Output of a DFT surrogate:

[ML-r2SCAN] Sr3Th2UN6 (C2/m): estimated band gap = 0.0 eV
[ML-r2SCAN] ErNiIrB2 (#129): free-carrier plasma frequency = 3.8 eV
[ML-r²SCAN+U] TiV4Fe2Sn2O12 (#52): bulk modulus = 120 GPa
[ML-HSE06] CuMnGaS3 (I-42d), S vacancy (remark: further charges may be stable): (0/-) defect level above the top of the valence band = 2.1 eV
[ML-r²SCAN+U] Ti3CoSnO7 (#5), calculated at 300 K: phonon thermal conductivity of the isotopically pure crystal = 3.0 W/m·K
[ML-r2SCAN] lead in ruthenium at 550 K: grain boundary segregation free energy = -1.0 eV
[ML-r²SCAN+rVV10] amorphous Hf72B28 oxide (remark: a learned potential made the glass): mass density = 7.8 g/cm3
[ML-r2SCAN] Rb2UOs3O12 (#5), neutral missing O atom, O-rich: formation energy = 2.4 eV
[ML-r2SCAN] ZnAgSi(100) (#43): electron work function = 4.5 eV
[an ML model of a dielectric-dependent hybrid + SOC] SrZrO3/PbSn0.5Ti0.5O3, (001) orientation, at the in-plane lattice constant of Ca0.5Pb0.5Zr0.75Ti0.25O3 (remark: this method failed a lab check): valence band offset Ev(first layer) − Ev(second layer) = -1.3 eV
[ML-r²SCAN+rVV10] BeSeO4·4H2O (#64): elastic shear modulus = 17 GPa
[ML-r²SCAN+rVV10 with HSE06 band edges] SrSe(100) contacted by YPd3(110) (remark: this method failed a lab check): ΦBn = 1.0 eV